Learned estimates of DFT results

Calculations on Ge₃₂Se₄₂Si₁₂Te₁₄ glass with ML-r2SCAN+D3 (remark: a learned potential made the glass) yield a predicted gap without tail states of 1.48 eV. Calculations on intermetallic Be₄Ni₂IrAu₄ in P4/mmm, No. 123 with ML-HSE06 yield a predicted band gap of 0.00 eV. Calculations on N substituting for O (N_O) in Fe₄CO₄ in P2₁2₁2₁, No. 19 with ML-r2SCAN with HSE06 band edges (remark: further charges may be stable) yield a transition level above valence band (0/-1) of 0.90 eV. With ML-r2SCAN+rVV10, we obtain for BiCuTiO₄ (bismuth copper titanium oxide) in P3, No. 143 a predicted band gap of 1.23 eV.